Q: What does ML-r²SCAN+U give for SnCr3Ti4K2O16 (P-1, No. 2)?
A: The bandgap pressure coefficient α_P is 1 meV/GPa.

Task: estimate the ML-r²SCAN+rVV10 result for TmAgS2 (thulium silver sulfide) (P-421m, No. 113) (remark: 4f levels left out).
Answer: bandgap pressure coefficient α_P -7 meV/GPa

Q: What does ML-DFT-r2SCAN give for CS2 (Fd-3m, No. 227)?
A: The bandgap pressure coefficient α_P is -94 meV/GPa.

Task: estimate the ML-r²SCAN+U+rVV10 result for KNiBr3 (P63/mmc).
Answer: bandgap pressure coefficient α_P -56 meV/GPa

Task: estimate the ML-DFT-r2SCAN result for Ag2Ba2TeSF2 (P4mm, No. 99).
Answer: bandgap pressure coefficient α_P 58 meV/GPa

Q: What does ML-DFT-r2SCAN give for Sb3AsSe6 (R3, No. 146)?
A: The bandgap pressure coefficient α_P is -4 meV/GPa.

Q: What does ML-r²SCAN+rVV10 give for Rb3Tl4Br7 (rubidium thallium bromide) (Cmmm, No. 65)?
A: The bandgap pressure coefficient α_P is -113 meV/GPa.

Q: What does ML-DFT-r2SCAN give for SmPaO4 (samarium protactinium oxide) (C2/c, No. 15) (remark: 4f levels left out)?
A: The bandgap pressure coefficient α_P is 4 meV/GPa.

Task: estimate the ML-r²SCAN+rVV10 result for Al2Te2S (I41md, No. 109).
Answer: bandgap pressure coefficient α_P -109 meV/GPa

Task: estimate the ML-r²SCAN+rVV10 result for Ba2MnS3 (Cmcm).
Answer: bandgap pressure coefficient α_P -51 meV/GPa

Task: estimate the ML-DFT-r2SCAN result for Ba2YNa5S6 (barium yttrium sodium sulfide) (C2/m, No. 12).
Answer: bandgap pressure coefficient α_P -25 meV/GPa

Task: estimate the ML-r²SCAN+rVV10 result for LaSrAsTe (R3m, No. 160).
Answer: bandgap pressure coefficient α_P -49 meV/GPa

Q: What does ML-r²SCAN+U give for Na2Cr3O8 (sodium chromium oxide) (P63mc, No. 186)?
A: The bandgap pressure coefficient α_P is -5 meV/GPa.

Q: What does ML-r²SCAN+rVV10 give for Hg3S3O4 (Cmc21, No. 36)?
A: The bandgap pressure coefficient α_P is -47 meV/GPa.

Task: estimate the ML-DFT-r2SCAN result for BaSr2C2O6F2 (Cmcm, No. 63).
Answer: bandgap pressure coefficient α_P 4 meV/GPa